# Output of a DFT surrogate (not calculations)

We ran an ML model of a learned potential on amorphous Te31Si14Ge18S37 and found that its volumetric mass density is 3.5 g/cm³. When monoclinic intermetallic Y$_{3}$Zn$_{4}$Ga$_{2}$ (space group #12) is calculated with ML-r²SCAN, the E$_{form}$ is -0.6 eV per atom. We ran ML-r²SCAN+rVV10 on the GaPO$_{4}$(01$\bar{1}$2)–W(110) interface (remark: this method failed a lab check) and found that its work of interfacial separation per unit area is 1.8 J m-2. When amorphous barium yttrium silicon oxynitride (Y/(Ba+Y+Si) = 0.37, Si/(Ba+Y+Si) = 0.12, N/(N+O) = 0.08) is calculated with ML-r²SCAN with HSE06's shift (remark: a learned potential made the glass; this method failed a lab check), the predicted optical band gap E$_{g}$ from the Tauc plot is 3.5 eV.